Estimates for ideal, clean interfaces

We ran ML-r²SCAN+rVV10 on Cmcm CrB(010) on Pm-3m ThTe(111) and found that its W_sep is 2.68 J m-2. We ran ML-r²SCAN+rVV10 on P4/nmm NdSF(001) on Pnma Sb2Se3(100) and found that its W_sep is 0.33 J m-2. We ran ML-r²SCAN+rVV10 on Li(110)/B-ended AlB2(0001) (aluminium diboride structure) (remark: this method has passed no lab check, and failed one on pairs that react) and found that its W_sep is 3.57 J m-2. We ran ML-r²SCAN+rVV10 on P63/mcm Zr5Si3(10-10) on P6/mmm LaCu2(10-11) and found that its W_sep is 2.71 J m-2.